Machine-learning estimates, not calculations

- TaP(101) on a cubic GeTe(100) substrate: surrogate r2SCAN+rVV10 (remark: this method failed a lab check: work of separation) separation work 1.71 J/m^2
- CuAu(101) on CaO(110) (rock salt structure): surrogate r2SCAN+rVV10 (remark: this method failed a lab check: a work of adhesion's change between two substrates) ideal work of separation (W$_{sep}$) 1.51 J/m^2
- Sr(10$\bar{1}$0) on a Li$_3$P(10$\bar{1}$0) substrate: surrogate r2SCAN+rVV10 (remark: this method failed a lab check: work of separation) separation work 0.61 J/m^2
- Tm(10$\bar{1}$1) on a ThNiSn(110) substrate: surrogate r2SCAN+rVV10 (remark: this method failed a lab check: work of separation) separation work 2.43 J/m^2
- Cu(110) on a K$_3$AuO(100) substrate: surrogate r2SCAN+rVV10 (remark: this method failed a lab check: work of separation) separation work 1.02 J/m^2
- FePd(101) on a MgTa$_2$O$_6$(101) substrate: surrogate r2SCAN+rVV10 (remark: this method failed a lab check: work of separation) separation work 1.08 J/m^2
- P-421c Pd4S(100) on F-43m ZnSe(110): surrogate r2SCAN+rVV10 (remark: this method failed a lab check: work of separation) separation work 1.47 J/m^2
- Nb$_3$Ge(111) on a Cu$_2$ZnSiS$_4$(010) substrate: surrogate r2SCAN+rVV10 (remark: this method failed a lab check: work of separation) separation work 2.04 J/m^2
- Al(001) on a V-terminated aluminium diboride-type VB$_2$(0001) substrate: surrogate r2SCAN+rVV10 (remark: this method has passed no lab check, and failed one on pairs that react) ideal work of separation (W$_{sep}$) 4.35 J/m^2
- SrMg$_2$As$_2$(0001) on a PbTe(111) substrate: surrogate r2SCAN+rVV10 separation work 0.78 J/m^2
- IrO$_2$(100) on a ZnTe(110) substrate: surrogate r2SCAN+rVV10 (remark: this method failed a lab check: work of separation) separation work 1.42 J/m^2
- I-42m Cu2HgSiTe4(001) on I41/amd ZrSiO4(110): surrogate r2SCAN+rVV10 separation work 0.35 J/m^2
- VB$_2$(10$\bar{1}$1) on an AlGaN$_2$(010) [wurtzite (10-10)] substrate: surrogate r2SCAN+rVV10 (remark: this method failed a lab check: work of separation) separation work 1.69 J/m^2
- Tb(10$\bar{1}$0) on an OsP$_2$(010) substrate: surrogate r2SCAN+rVV10 (remark: this method failed a lab check: work of separation) separation work 3.29 J/m^2
- Ce(001) on an orthorhombic perovskite-type LaGaO$_3$(120) substrate: surrogate r2SCAN+rVV10 (remark: this method failed a lab check: a work of adhesion's change between two substrates) ideal work of separation (W$_{sep}$) 2.24 J/m^2
- Ibam Ba2ZnAs2(010) on P3121 GaPO4(10-12): surrogate r2SCAN+rVV10 separation work 1.28 J/m^2
- CuS$_2$(110) on a ScPt$_3$(100) substrate: surrogate r2SCAN+rVV10 separation work 2.88 J/m^2
- LaRu$_2$(110) on a Si(110) substrate: surrogate r2SCAN+rVV10 (remark: this method failed a lab check: work of separation) separation work 3.8 J/m^2
- Ag(110) on a wurtzite CuI(11$\bar{2}$0) substrate: surrogate r2SCAN+rVV10 (remark: this method failed a lab check: work of separation) separation work 0.73 J/m^2
- Lu(0001) on an IrO$_2$(110) substrate: surrogate r2SCAN+rVV10 separation work 6.08 J/m^2
- Mg$_2$Sn(111) on a GaAs(111)A substrate: surrogate r2SCAN+rVV10 separation work 1.08 J/m^2
- film of CaCN2(01-12) on LiCoO2(10-14): surrogate r2SCAN+rVV10 separation work 1.1 J/m^2
- NiGe(101) on a Na$_2$S(111) substrate: surrogate r2SCAN+rVV10 (remark: this method failed a lab check: work of separation) separation work 0.54 J/m^2
- MgCu$_2$(100) on a ScNbO$_4$(010) substrate: surrogate r2SCAN+rVV10 (remark: this method failed a lab check: work of separation) separation work 1.43 J/m^2